Al0.4375Ga0.5625As/Al0.875Ga0.125As on In0.25Ga0.75P(001)
functional: ML-HSE06 with spin–orbit coupling
remark: this method failed a lab check
E_c(Al0.875Ga0.125As) - E_c(Al0.4375Ga0.5625As): -0.29 eV

In0.625Ga0.375P–AlAs heterointerface, (001) orientation, at the in-plane lattice constant of GaP0.9375Sb0.0625
functional: ML-HSE06 with spin–orbit coupling
remark: this method failed a lab check
E_c(AlAs) - E_c(In0.625Ga0.375P): -0.21 eV

In0.9375Ga0.0625As–AlAs heterointerface, (110) orientation, at the in-plane lattice constant of GaAs
functional: ML-HSE06 with spin–orbit coupling
remark: this method failed a lab check
E_c(AlAs) - E_c(In0.9375Ga0.0625As): 0.69 eV

In0.375Ga0.625As–GaAs0.8125P0.1875 heterointerface, (110) orientation, at the in-plane lattice constant of Ge
functional: ML-HSE06 with spin–orbit coupling
remark: this method failed a lab check
E_c(GaAs0.8125P0.1875) - E_c(In0.375Ga0.625As): 0.32 eV

In0.375Al0.625As0.6875P0.3125–Al0.625Ga0.375As heterointerface, (001) orientation, at the in-plane lattice constant of GaAs
functional: ML-HSE06 with spin–orbit coupling
remark: this method failed a lab check
E_c(Al0.625Ga0.375As) - E_c(In0.375Al0.625As0.6875P0.3125): 0.11 eV

GaAs/In0.5Al0.5As0.625P0.375 on GaP(001)
functional: ML-HSE06 with spin–orbit coupling
remark: this method failed a lab check
E_c(In0.5Al0.5As0.625P0.375) - E_c(GaAs): -0.32 eV

In0.75Al0.0625Ga0.1875As–Hg0.5625Cd0.4375S0.875Te0.125 heterointerface, (001) orientation, at the in-plane lattice constant of GaSb
functional: ML-HSE06 with spin–orbit coupling
remark: this method failed a lab check
E_c(Hg0.5625Cd0.4375S0.875Te0.125) - E_c(In0.75Al0.0625Ga0.1875As): -0.18 eV

In0.875Al0.125Sb–In0.375Al0.625As heterointerface, (001) orientation, at the in-plane lattice constant of GaSb
functional: ML-HSE06 with spin–orbit coupling
remark: this method failed a lab check
E_c(In0.375Al0.625As) - E_c(In0.875Al0.125Sb): -0.15 eV

In0.4375Al0.3125Ga0.25As–In0.1875Al0.8125As heterointerface, (001) orientation, at the in-plane lattice constant of InP
functional: ML-HSE06 with spin–orbit coupling
remark: this method failed a lab check
E_c(In0.1875Al0.8125As) - E_c(In0.4375Al0.3125Ga0.25As): 0.44 eV

ZnS0.0625Te0.9375–Hg0.1875Mg0.8125Se heterointerface, (110) orientation, at the in-plane lattice constant of InAs
functional: ML-HSE06 with spin–orbit coupling
remark: this method failed a lab check
E_c(Hg0.1875Mg0.8125Se) - E_c(ZnS0.0625Te0.9375): -0.81 eV

MgSe–Zn0.3125Cd0.6875Se heterointerface, (001) orientation, at the in-plane lattice constant of InP
functional: ML-HSE06 with spin–orbit coupling
remark: this method failed a lab check
E_c(Zn0.3125Cd0.6875Se) - E_c(MgSe): -1.10 eV

Si0.75Ge0.25–Si0.28125Ge0.59375Sn0.125 heterointerface, (001) orientation, at the in-plane lattice constant of Si
functional: ML-HSE06 with spin–orbit coupling
remark: this method failed a lab check
E_c(Si0.28125Ge0.59375Sn0.125) - E_c(Si0.75Ge0.25): 0.08 eV

ZnS0.0625Se0.8125Te0.125/In0.1875Al0.8125As0.125P0.875 on GaAs(001)
functional: ML-HSE06 with spin–orbit coupling
remark: this method failed a lab check
E_c(In0.1875Al0.8125As0.125P0.875) - E_c(ZnS0.0625Se0.8125Te0.125): -0.12 eV

In0.75Al0.25P–Zn0.6875Cd0.3125S0.25Te0.75 heterointerface, (001) orientation, at the in-plane lattice constant of InP
functional: ML-HSE06 with spin–orbit coupling
remark: this method failed a lab check
E_c(Zn0.6875Cd0.3125S0.25Te0.75) - E_c(In0.75Al0.25P): 0.14 eV

AlAs0.625P0.375–In0.5Al0.5P heterointerface, (001) orientation, at the in-plane lattice constant of GaAs
functional: ML-HSE06 with spin–orbit coupling
remark: this method failed a lab check
E_c(In0.5Al0.5P) - E_c(AlAs0.625P0.375): 0.18 eV

Hg0.0625Mg0.9375S–Ge heterointerface, (001) orientation, at the in-plane lattice constant of Si
functional: ML-HSE06 with spin–orbit coupling
remark: this method failed a lab check
E_c(Ge) - E_c(Hg0.0625Mg0.9375S): -0.06 eV